# Machine-learning estimates (not first-principles results)

[ML-DFT-r2SCAN] hexagonal Hf2RhZn6 (space group #191): interband ε2 (0.5 eV) = 61
[ML-DFT-r2SCAN] rhombohedral KN4Zr3 (space group #166): interband ε2 (0.5 eV) = 4.7
[ML-DFT-r2SCAN] tetragonal Au3BaCl3Cu4La (space group #129): interband ε2 (0.5 eV) = 11.8
[ML-DFT-r2SCAN] monoclinic Mg4RhTa (space group #15): interband ε2 (0.5 eV) = 62
[ML-DFT-r2SCAN] Hf2ZnPdCu2Ga2 (space group P-4m2): interband ε2 (0.5 eV) = 8.7
[ML-DFT-r2SCAN] orthorhombic IrMgPdZn (space group #47): interband ε2 (0.5 eV) = 29.7
[ML-DFT-r2SCAN] tetragonal LiMg2Pt7Si2 (space group #123): interband ε2 (0.5 eV) = 60
[ML-DFT-r2SCAN] tetragonal Rh2RuY (space group #123): interband ε2 (0.5 eV) = 85